Estimated by a model fitted to DFT

[surrogate HSE06] rutile SnO2 in P42/mnm, nearest-neighbor pair of a S_O substitution and C substituting for O: energy released by the reaction C_O(+6) + S_O(+2) → C_O–S_O(+8) = -1.61 eV
[ML-estimated HSE06] 4H-SiC in P63mc, vacant Si site and K substituting for C on neighbouring sites: complex binding energy for total charge -2 = 4.77 eV
[estimated HSE06] rock-salt MgO, titanium replacing a magnesium atom next to an extra, interstitial manganese atom (remark: shallow levels aren't counted): transition level above valence band (+4/+3) = 2.08 eV
[estimated HSE06] bixbyite Sc2O3, complex of Mn on the Sc site and Ti on the Sc site (remark: shallow levels aren't counted): position of the -2/-3 level above the VBM = 5.44 eV
[estimated HSE06] α-quartz SiO2, 1NN complex of a single O interstitial with B substituting for Si: binding energy (positive if they attract) (B_Si(-1) + O_i(-2) → B_Si–O_i(-3)) = -1.65 eV
[ML-HSE06] rutile TiO2, Sc_Ti-V_Ti pair: energy lowering upon pairing, Sc_Ti(-1) + v_Ti(0) → Sc_Ti–v_Ti(-1) = 0.05 eV
[surrogate HSE06] ZrO2 in P42/nmc, Zn migration by the vacancy mechanism, tetragonal, on Zr's site, paired with a vacancy of Zr, charge -6: energy barrier for diffusion (excluding formation) = 2.43 eV
[ML-HSE06] monoclinic HfO2 in P21/c, F_O-C_i pair: energy gain upon F_O(0) + C_i(-3) → F_O–C_i(-3) = 1.76 eV